Estimated by a model fitted to DFT

Crystal  Theory  Remark  Work of separation [J/m²]
D03 LaMg3(100)/cubic PbS(100)  estimated r²SCAN+rVV10  this method failed a lab check: work of separation  1.68
tetragonal ZrH2(112)/hexagonal La(0001)  estimated r²SCAN+rVV10  -  2.17